According to ML-r2SCAN+U, TiCoF6 (space group P1, no. 1) has an elastic constant (C44) of 39.1 GPa.
According to ML-r2SCAN, Ag6P5 (space group Cm) has a longitudinal sound speed of 4.03 km/s.